Estimated by a model fitted to DFT

ML-r2SCAN+rVV10 predicts that Sc(0001) on Sn-ended SrSnO3(010) (orthorhombic perovskite structure) (remark: this method failed a lab check: a work of adhesion's change between two substrates) has a work of separation of 5.75 J/m². ML-r2SCAN+rVV10 gives Fm-3m NbN(100) on Fd-3m LiGa(110) a work of separation of 1.55 J/m². ML-r2SCAN+rVV10 predicts that PtSi(101)/Na(110) has a work of separation of 1.74 J/m². ML-r2SCAN+rVV10 predicts that P4/mmm Sr2Nb5O9(001) on Fm-3m PbSe(110) (remark: this method failed a lab check: work of separation) has a work of separation of 0.88 J/m². ML-r2SCAN+rVV10 predicts that Tl(0001)/ZnGa2O4(100) (remark: this method failed a lab check: work of separation) has a work of separation of 0.86 J/m². ML-r2SCAN+rVV10 gives AgGaTe2(110)/CuGaO2(01-12) a work of separation of 0.66 J/m². ML-r2SCAN+rVV10 gives P-3m1 Ta2C(0001) on C2/m Nb6C5(11-1) a work of separation of 4.3 J/m². ML-r2SCAN+rVV10 predicts that MnIr(110)/BaNbO3(110) has a work of separation of 1.84 J/m². ML-r2SCAN+rVV10 gives ZrGe(001)/Ho2O2Se(01-11) (remark: this method failed a lab check: work of separation) a work of separation of 1.25 J/m². ML-r2SCAN+rVV10 gives Im-3m Mo(100) on Pm-3m TbMg(110) a work of separation of 3 J/m². ML-r2SCAN+rVV10 gives ZnSe(100)/Ga2AsP(001) [zincblende (100)] a work of separation of 1.34 J/m². ML-r2SCAN+rVV10 gives PdHg(111)/CoSi2(111) a work of separation of 2.56 J/m². ML-r2SCAN+rVV10 gives BaMg2As2(0001)/Cu2ZnGeS4(001) a work of separation of 1.02 J/m². ML-r2SCAN+rVV10 predicts that TaN(001) (rock salt structure) with a Bi(0001) overlayer (remark: this method has passed no lab check, and failed one on pairs that react) has a work of separation of 1.01 J/m². ML-r2SCAN+rVV10 predicts that PrHg(110)/Co2FeAl(110) has a work of separation of 2.94 J/m². ML-r2SCAN+rVV10 predicts that Ga(010) on Al-ended Ti2AlC(0001) (211 MAX structure) (remark: this method has passed no lab check, and failed one on pairs that react) has a work of separation of 2.01 J/m². ML-r2SCAN+rVV10 predicts that P213 CoSi(110) on Pm-3m Ba3SnO(110) has a work of separation of 1.41 J/m². ML-r2SCAN+rVV10 predicts that tetragonal ZrO2(001)/KZnF3(100) has a work of separation of 1.33 J/m². ML-r2SCAN+rVV10 predicts that Pm-3m YMg(111) on P-3m1 CaCd2Sb2(0001) (remark: this method failed a lab check: work of separation) has a work of separation of 2.17 J/m². ML-r2SCAN+rVV10 gives Sr2ZnN2(001)/BaZrO3(100) a work of separation of 1.12 J/m². ML-r2SCAN+rVV10 gives Im-3m W(110) on P63/mmc Ti3Al(10-10) a work of separation of 4.85 J/m². ML-r2SCAN+rVV10 gives Ni3Se2(10-11)/TiAl3(001) a work of separation of 2.57 J/m². ML-r2SCAN+rVV10 predicts that Fm-3m NdS(100) on C2/m BiSe2(100) (remark: this method failed a lab check: work of separation) has a work of separation of 1.23 J/m². ML-r2SCAN+rVV10 predicts that Fd-3m LiGa(111) on Pm-3m YMg(110) has a work of separation of 1.37 J/m².